Al3Sc(111) on W5Si3(101) (W5Si3 structure) by ML-r²SCAN+rVV10 (remark: this method failed a lab check) → work of separation 3.2 J/m²
scandium nitride (001) with a chromium (110) overlayer by ML-r²SCAN+rVV10 (remark: this method failed a lab check) → work of separation 1.9 J/m²